Rough figures, taken from calculations and perturbed at random

Formula, Symmetry, Case, Functional, Remark, Result
zinc blende ZnTe, -, "K_i migration, 1+ charge state", approximate HSE06, "The lowest form's or the saddle's largest moves, in the smaller cell and then in HSE06, add up to over 0.8 Å, so HSE06's value is less sure", migration energy (Em) for three-dimensional transport 0.75 eV
diamond-cubic Si, -, "Mn_i migration, neutral charge state, unpaired electrons: 3", approximate HSE06, "The lowest form's or the saddle's largest moves, in the smaller cell and then in HSE06, add up to over 0.8 Å, so HSE06's value is less sure", migration energy (Em) for three-dimensional transport 0.32 eV
Ni, Fm-3m, "Al migration by the vacancy mechanism, fcc, on Ni's site, paired with a vacancy of Ni", approximate r2SCAN, -, migration energy (Em) for three-dimensional transport 1.33 eV
fluorite-type CoSi2, -, Co-vacancy-assisted migration of Co-site Re, approximate r2SCAN, -, migration energy (Em) for three-dimensional transport 2.6 eV
fcc Cu, -, F_i migration, approximate r2SCAN, -, migration energy (Em) for three-dimensional transport 0.2 eV
GaP, F-43m, "Cl migration by the interstitial mechanism, zinc-blende, charge -1", approximate HSE06, -, migration energy (Em) for three-dimensional transport 0.67 eV
tetragonal SnO, -, "Zr_i migration, 2+ charge state", approximate HSE06, "In r2SCAN a form with the displaced host atom further from the guest, or the host further rearranged, lies up to 0.6 eV below the lowest compact form; The lowest form's or the saddle's largest moves, in the smaller cell and then in HSE06, add up to over 0.8 Å, so HSE06's value is less sure", E_mig within the (0 0 1) plane 1.88 eV
α-quartz GeO2, -, "H_i migration, 1+ charge state", approximate r2SCAN, -, migration energy (Em) for three-dimensional transport 0.75 eV
β-Si3N4, -, "Li_i migration, 1+ charge state", approximate r2SCAN, -, migration barrier height along [0 0 1] 0.13 eV
AlAs, F-43m, "S migration by the vacancy mechanism, zinc-blende, on As's site, paired with a vacancy of As, charge -2", approximate r2SCAN, -, migration energy (Em) for three-dimensional transport 3.17 eV
bixbyite Sc2O3, -, "Ni_i migration, 2+ charge state, unpaired electrons: 2", approximate r2SCAN, -, migration energy (Em) for three-dimensional transport 2.14 eV
corundum Al2O3, -, "Al-vacancy-assisted migration of Al-site Zr, 2- charge state", approximate r2SCAN, -, migration energy (Em) for three-dimensional transport 2.7 eV
tetragonal SrTiO3, -, "Sn_i migration, 4+ charge state", approximate r2SCAN, -, migration energy (Em) for three-dimensional transport 1.42 eV
Cu2O, Pn-3m, "Br migration by the interstitial mechanism, cuprite, charge -1", approximate r2SCAN, "The lowest form's or the saddle's largest moves, in the smaller cell and then in HSE06, add up to over 0.8 Å, so HSE06's value is less sure", migration energy (Em) for three-dimensional transport 0.34 eV
fcc Pt, -, Pt-vacancy-assisted migration of Pt-site In, approximate r2SCAN, -, migration energy (Em) for three-dimensional transport 1.11 eV
zircon-type HfSiO4, -, "O-vacancy-assisted migration of O-site N, 1- charge state", approximate HSE06, At the highest saddle the closed shell isn't the lowest electronic state, migration barrier height along [0 1 0] 3.78 eV
La2O3, P-3m1, "Zr migration by the interstitial mechanism, hexagonal, charge +4", approximate HSE06, -, E_mig within the (0 0 1) plane 1.43 eV
Y2O3, Ia-3, "Si migration by the interstitial mechanism, bixbyite, charge 0", approximate HSE06, -, migration energy (Em) for three-dimensional transport 1.76 eV
bcc Mo, -, Mo-vacancy-assisted migration of Mo-site Re, approximate r2SCAN, -, migration energy (Em) for three-dimensional transport 1.71 eV
InGaZnO4, P2/m, "W migration by the interstitial mechanism, ordered crystalline, charge +4", approximate HSE06, "In r2SCAN a form with the displaced host atom further from the guest, or the host further rearranged, lies up to 0.8 eV below the lowest compact form", migration barrier height along [0 1 0] 0.75 eV
zinc blende ZnS, -, "Mo_i migration, neutral charge state", approximate r2SCAN, "At the highest saddle the closed shell isn't the lowest electronic state; If the spin changes on the way, to 4 unpaired electrons, the barrier in r2SCAN could be as low as 0.73 eV; If the spin changes on the way, to 4 unpaired electrons, the barrier in HSE06 could be as low as 0.77 eV; If the spin changes on the way, to 2 unpaired electrons, the barrier in r2SCAN in the smaller cell could be as low as 1.20 eV", migration energy (Em) for three-dimensional transport 1.7 eV
polar orthorhombic HfO2, -, "Br_i migration, 1- charge state", approximate HSE06, "In r2SCAN a form with the displaced host atom further from the guest, or the host further rearranged, lies up to 0.3 eV below the lowest compact form", migration barrier height along [0 0 1] 0.94 eV
fcc Ir, -, Ir-vacancy-assisted migration of Ir-site Re, approximate r2SCAN, -, migration energy (Em) for three-dimensional transport 3.41 eV
bcc Nb, -, B_i migration, approximate r2SCAN, -, migration energy (Em) for three-dimensional transport 0.08 eV